Machine-learning estimates, not calculations

Tl₂PtCl₆(110) covered by Sm₂O₂S(0001) by ML-predicted r²SCAN+rVV10 => work of separation 0.37 J/m²
YRh₂(100) covered by WSi₂(110) by ML-predicted r²SCAN+rVV10 => work of separation 3.7 J/m²
Imma BaAg2(011) on Pm-3m CoGa(110) by ML-predicted r²SCAN+rVV10 => work of separation 1.64 J/m²
R-3m Sb2Te2Se(0001) on R-3m Sb2Te3(0001) by ML-predicted r²SCAN+rVV10 => work of separation 0.33 J/m²
AlP(110) covered by Sb(01-15) by ML-predicted r²SCAN+rVV10 (remark: this method failed a lab check: work of separation) => work of separation 0.52 J/m²
Cmcm LaRh(010) on Pm-3m BaSnO3(110) by ML-predicted r²SCAN+rVV10 (remark: this method failed a lab check: work of separation) => work of separation 1.85 J/m²
TiAl(101) on B-ended Mo2B(001) (CuAl2 structure) by ML-predicted r²SCAN+rVV10 (remark: this method has passed no lab check, and failed one on pairs that react) => work of separation 4.34 J/m²
ZrPtGe(100) covered by AuZn(100) by ML-predicted r²SCAN+rVV10 => work of separation 3.47 J/m²